Within ML-DFT (r2SCAN), Ti3W2PdCu3 (space group I4mm) is found to have an intrinsic resistivity at 300 K of 19.9 μΩ-cm.

Within ML-DFT (r2SCAN), a neutral vacancy on the copper sublattice (VCu) in MoRh₂Cu (space group P2/m, monoclinic) (Cu-rich) is found to have a formation energy of 1.39 eV.

Within ML-DFT (r2SCAN), SrSc₆N₄ (space group I4/mmm, tetragonal) is found to have an intrinsic resistivity at 300 K of 28.8 μΩ-cm.

Zr₃WN₂ (space group P4₁, tetragonal) was studied in ML-DFT (r2SCAN), where its shear modulus equals 118 GPa.

Within ML-HSE06 with spin–orbit coupling, the junction between In₀.₂₅Ga₀.₇₅As₀.₂₅Sb₀.₇₅ and In₀.₃₁₂₅Al₀.₆₈₇₅As₀.₂₅Sb₀.₇₅, pseudomorphic on InP₀.₈₁₂₅Sb₀.₁₈₇₅(001) (remark: this method failed a lab check) is found to have a conduction band offset (In₀.₃₁₂₅Al₀.₆₈₇₅As₀.₂₅Sb₀.₇₅ relative to In₀.₂₅Ga₀.₇₅As₀.₂₅Sb₀.₇₅) of 0.64 eV.

Within ML-r2SCAN with HSE06 band edges, lithium replacing copper (LiCu) in bytízite (Cu₃SbSe₃) (remark: further charges may be stable) is found to have an acceptor level (0/1-) above E_v of 0.97 eV.

Within ML-DFT (r2SCAN), Sc₃AsO₆ (space group P2₁/c, monoclinic) (at 300 K) is found to have an isotope-pure lattice thermal conductivity (LTC) of 3.5 W m⁻¹ K⁻¹.

TlInAs₂O₇ (space group P3, trigonal) was studied in ML-r2SCAN+U and HSE06, where its high-frequency dielectric constant equals 3.20.

the junction between Si₀.₃₁₂₅Ge₀.₆₈₇₅ and Zn₀.₃₇₅Cd₀.₆₂₅S, pseudomorphic on Si₀.₇₅Ge₀.₂₅(001) was studied in ML-HSE06 with spin–orbit coupling (remark: this method failed a lab check), where its valence band offset (Si₀.₃₁₂₅Ge₀.₆₈₇₅ relative to Zn₀.₃₇₅Cd₀.₆₂₅S) equals 1.73 eV.

Within ML-DFT (r2SCAN), the (001) surface of AuSn2P3 (space group Cc) is found to have a work function Φ of 4.91 eV.

Mg₄Ag₂Sn₃HgTe₄Se₈ (space group C2/m, monoclinic) was studied in ML-HSE06 with spin-orbit coupling where it matters, averaged at 300 K, where its direction-averaged hole mass from HSE06 equals 0.61 m0.

Within ML-DFT (r2SCAN), a SrNd₃Al₈Zn₉Cu₃(010) slab (space group Pmm2, orthorhombic) is found to have a γ_surf of 1.20 J m-2.

Within ML-DFT (r2SCAN), a Ba₂P(0001) slab (space group R3̄m, rhombohedral) is found to have a work function Φ of 2.75 eV.

The (110) surface of Ag2CdSiSe4 (space group I-42m) (from the bulk band edges) was studied in ML-DFT (r2SCAN), where its ionization potential equals 5.71 eV.

Within ML-DFT (r2SCAN), BaSe₄Si₃ (space group P4/mmm, tetragonal) is found to have a ΔH_f of -0.71 eV/atom.

ThZn12 (space group I4/mmm) was studied in ML-DFT (r2SCAN), where its predicted bandgap energy equals 0.00 eV.

NiZnTeO₄ (space group Pmn2₁, orthorhombic) was studied in ML-DFT (r2SCAN), where its predicted bandgap energy equals 2.25 eV.

Within ML-hybrid DFT (HSE06), non-crystalline Ga₀.₀₃Ge₀.₂₃As₀.₀₅Se₀.₆₉ (remark: a learned potential made the glass) is found to have a predicted band gap (tail states excluded) of 2.31 eV.

Within ML-r2SCAN with HSE06 band edges, the AlGaN₂(0001)/Zr₅Ge₃ interface (remark: this method failed a lab check) is found to have an n-type barrier height of 0.90 eV.

Within ML-r2SCAN+rVV10, SrIn₂Se₂S₂ (space group Cccm, orthorhombic) (remark: without LO-TO splitting) is found to have a maximum zone-center phonon frequency (no LO-TO splitting) of 336 cm-1.

Migration of the aluminum vacancy in AlGeP (space group R3m, rhombohedral) (ion charge: 2, path: the easiest) was studied in ML-HSE06 on a learned potential's paths, where its migration energy equals 1.29 eV.

a MgNi₂(NO₄)₂(011̄2) slab (space group R3̄, rhombohedral) (from the bulk band edges) was studied in ML-hybrid DFT (HSE06), where its ionization potential equals 8.55 eV.

Within ML-r2SCAN+rVV10 with HSE06 band edges, Pt3Sn(111) on SnO2-ended BaSnO3(001) (cubic perovskite structure) is found to have an n-type barrier height of 0.58 eV.

ordered MgAl₀.₅Ga₀.₅SbTe (space group P1̄, triclinic) was studied in ML-DFT (r2SCAN), where its isotropic average of the lattice thermal conductivity tensor at 300 K without isotopic disorder (phonon Boltzmann equation, r2SCAN meta-GGA) equals 8.5 W m⁻¹ K⁻¹.